Machine-learning estimates for possibly hypothetical materials:

ML-DFT (r2SCAN) run on Hf3Ta6Pd2Rh [Ama2] finished: Drude plasma energy ħΩ_p = 2.94 eV
ML-DFT (r2SCAN) run on Y2Ti6In12Ga [C222] finished: Drude plasma energy ħΩ_p = 2.41 eV
ML-DFT (r2SCAN) run on ZnCu2Mn3 [Cmmm] finished: Drude plasma energy ħΩ_p = 4.31 eV
ML-DFT (r2SCAN) run on LiYbSb [Pnma] finished: Drude plasma energy ħΩ_p = 0.78 eV